# Predictions of a model fitted to DFT for real and hypothetical materials (not calculations)

compound & symmetry & system & method & remark & result \\
\hline
a-Ge$_{11}$Si$_{8}$Te$_{21}$Se$_{60}$ & - & - & an ML model of a learned potential & - & density 4.20 g/cm³ \\
Ba$_{2}$CaGa$_{2}$O$_{6}$ & P1, No. 1 & (112) facet & ML-r²SCAN & - & surface energy 0.98 J/m2 \\
amorphous Zr43La27Ti20Ta10 oxide & - & - & ML-r2SCAN+rVV10 & a learned potential made the glass & Young's modulus 111 GPa \\
Si$_{4}$Cr$_{9}$ & R$\bar{3}$m, No. 166 & - & ML-r²SCAN & - & plasma frequency 1.90 eV \\
Mg$_{6}$UAs$_{4}$O$_{19}$ & P$\bar{3}$, No. 147 & (01$\bar{1}$1) facet & ML-r²SCAN & - & ionization energy 7.29 eV \\
Sr$_{2}$Ti$_{3}$O$_{8}$ & P$\bar{4}$2m, No. 111 & - & ML-r2SCAN0 & - & estimated band gap 5.20 eV \\
amorphous Al$_{0.9}$Ge$_{0.1}$O$_{1.55}$/4H-SiC interface & - & - & ML-r2SCAN with hybrid band edges & a learned potential made the glass; this method failed a lab check & electron barrier 0.77 eV \\
TaRhB$_{3}$ & Cmcm, No. 63 & (101) facet & ML-r²SCAN & - & work function 4.64 eV \\
a-(Ta$_{2}$O$_{5}$)$_{0.653}$(SiO$_{2}$)$_{0.305}$(Al$_{2}$O$_{3}$)$_{0.042}$ & - & - & ML-r2SCAN with HSE06's shift & a learned potential made the glass; this method failed a lab check & estimated Tauc gap 4.81 eV \\
trigonal CaZn$_{2}$P$_{2}$ (0001) on high-temperature BaSiO$_{3}$ (001) & - & - & ML-r2SCAN+rVV10 with HSE06 band edges & - & valence offset (film less substrate) 3.65 eV \\
RuZn$_{3}$ contact to 6H-SiC (000$\bar{1}$) & - & - & ML-r2SCAN with HSE06 band edges & this method failed a lab check & electron barrier 1.10 eV \\
amorphous HfO$_{2}$/GaMn interface & - & - & ML-r²SCAN & a learned potential made the glass; this method failed a lab check & effective work function 3.97 eV \\